Learned estimates of DFT results for real and hypothetical materials.

* Ni3CuCa (C2/m): ML-r²SCAN reflectance (650 nm) 61.2 %
* V6Y4AsC2S4 (P2/m): ML-r²SCAN+rVV10 reflectance (650 nm) 44.9 %
* CuZn3Sr8Sb3As4P (P2_1/m): ML-r²SCAN+rVV10 reflectance (650 nm) 33.2 %
* barium titanium sulfide (BaTiS3) (P6_3/mmc): ML-r²SCAN+rVV10 reflectance (650 nm) 29.6 %
* AuMo2V3 (P4/mmm): ML-r²SCAN reflectance (650 nm) 63.8 %
* WCeGe (P4/nmm): ML-r²SCAN reflectance (650 nm) 51.0 %
* GaIrNi2 (P4/mmm): ML-r²SCAN reflectance (650 nm) 60.0 %
* Al2In6SbSeO2 (Pc): ML-r²SCAN+rVV10 reflectance (650 nm) 56.6 %
* InTi2Sc (P4/mmm): ML-r²SCAN reflectance (650 nm) 56.9 %
* Pt3Ru3V2 (Pmmm): ML-r²SCAN reflectance (650 nm) 70.0 %
* ZnSrBa (I4mm): ML-r²SCAN reflectance (650 nm) 64.5 %
* Zr9Ge6Pd7Pt14 (I4/mmm): ML-r²SCAN reflectance (650 nm) 52.7 %
* Ga8Y (I4/mmm): ML-r²SCAN reflectance (650 nm) 82.2 %
* ScMg2In5 (I4/mmm): ML-r²SCAN reflectance (650 nm) 76.3 %
* TlAl6Y7Ca3Ge4 (Cm): ML-r²SCAN reflectance (650 nm) 49.0 %
* RhHfLa (P4/nmm): ML-r²SCAN reflectance (650 nm) 50.7 %
* K3Ti8As6Pd2Rh12 (R3m): ML-r²SCAN reflectance (650 nm) 46.7 %
* CuCoCr2Te6 (I41/amd): ML-r²SCAN+rVV10 reflectance (650 nm) 40.4 %
* Cu2PdSb6 (P-31m): ML-r²SCAN+rVV10 reflectance (650 nm) 74.6 %
* Zn4AuHf5 (Pmn2_1): ML-r²SCAN reflectance (650 nm) 53.7 %
* AgRh3Pt4 (P4/mmm): ML-r²SCAN reflectance (650 nm) 77.4 %
* Mn4La2YAs4 (Pmmm): ML-r²SCAN reflectance (650 nm) 42.2 %
* Ce7Ta (P6/mmm): ML-r²SCAN reflectance (650 nm) 68.2 %
* IrGaZrBa (Amm2): ML-r²SCAN reflectance (650 nm) 50.5 %
* Ir6PAu5 (P2/m): ML-r²SCAN reflectance (650 nm) 66.5 %
* Y3Ag3Ge4BPt7 (Pmmm): ML-r²SCAN reflectance (650 nm) 52.5 %
* NiV2Ta (P4_2/mmc): ML-r²SCAN reflectance (650 nm) 67.5 %
* InMnAl (Imma): ML-r²SCAN reflectance (650 nm) 61.1 %
* GaAuCu2 (P4/mmm): ML-r²SCAN reflectance (650 nm) 72.0 %
* SnAuRhLa (P312): ML-r²SCAN reflectance (650 nm) 49.0 %
* Rh2Ag6CuZn6Li (Cmmm): ML-r²SCAN reflectance (650 nm) 70.7 %
* Sc2Cr2Rh4C (Cmme): ML-r²SCAN reflectance (650 nm) 56.8 %